ML-r²SCAN+rVV10 predicts that Sr3SnSeS3 (100) [Pm-3m] has a surface energy per unit area of 0.45 J/m2.
ML-r²SCAN gives Hf2Co2Sn [Cmmm] a plasma frequency of 3.35 eV.
ML-r²SCAN+rVV10 gives C9H8N2 [Pc] a mh* of 5.7 mₑ.
ML-r²SCAN predicts that CrTi6Ho3 (100) [P21/m] has a WF of 3.05 eV.